* Cd2CrI6 in C2/m: ML-r2SCAN+U+rVV10 mh* 2.6 m_e
* film of RuP2(010) [Pnnm] on CuGaSe2(101) [I-42d]: ML-r2SCAN+rVV10 with HSE06 band edges valence band step from CuGaSe2 to RuP2 -0.4 eV
* amorphous SiO2/HfO2 stack with an oxide layer whose cations are 75% magnesium and 25% lead: ML-DFT (r2SCAN) (remark: a learned potential made the glass; this method failed a lab check; the HfO2 is largely crystalline) threshold-voltage change (ΔVTH) -0.55 V
* monoclinic Hf3Tl4 in C2/c: ML-DFT (r2SCAN) predicted band gap 0.0 eV